Within ML-r2SCAN+rVV10, a-Hf0.67Al0.33O1.7N0.09 (remark: a learned potential made the glass) is found to have a formation energy of -3.5 eV per atom.
Within ML-HSE, the (100) surface of NaMnO2 (Pmmn) (from the bulk band edges) is found to have an E_vac − E_VBM of 5.1 eV.
Within ML-r²SCAN, amorphous Co61Fe25Ta14 (remark: a learned potential made the glass) is found to have a formation energy of 0.1 eV per atom.
Within ML-r²SCAN, monoclinic Cs2Mg3HfF12 (#11) is found to have an electron band mass of 0.6 mₑ.